Wherever a method is named below, the value is a machine-learned estimate of what it would give, not a calculation or measurement. Some random noise has been added.

ML-r2SCAN | substitutional Zn sitting between the HfNi2Si2 film and the Si(111) surface (remark: an idealized interface) | energy of segregation (dopant at the optimal interface site minus dopant in the semiconductor) | -1.2 eV
Evaluating the pair binding energy (energy of the isolated neutral defects minus that of the neutral pair) for the Al interstitial immediately neighbouring Si substituting for Ge in Ge (Fd-3m) with ML-HSE06 gives about -0.19 eV.
Method: ML-HSE06; property: neutral binding energy (referenced to the two isolated neutral defects, positive if pairing is favoured); structure: the first-neighbour pair formed by Ru at a site normally held by Si and one Cd atom in place of a host Si atom in SiGe, ordered as zinc blende (the real alloy is random); value: about 0.52 eV.
The dopant segregation energy (positive if the dopant prefers the semiconductor interior to every interface site) for substitutional Mg located at the Si(001)/BaGe boundary (remark: an idealized interface), according to ML-r2SCAN, is -1.9 eV.
Next is the Mg-on-Ge substitution where amorphous TiZrO4 meets Ge(001) (remark: an idealized interface; a learned potential made the glass), where ML-r2SCAN puts the interfacial segregation energy at -2.8 eV.
Going by ML-r2SCAN+rVV10, the relaxed separation work for TaC(110) (rock salt structure) covered first with 10.7 O atoms per square nanometre and then with La(111) (remark: this method has passed no lab check, and failed one on pairs that react) should be 1.5 J/m².
For Pb(111) bonded to Ti-ended 211 MAX-type Ti2AlC(0001) with C at a dose of 6.9e14 cm^-2 in between (remark: not checked against measurements), we find the ML-r2SCAN work of separation to be 1.5 J/m2.
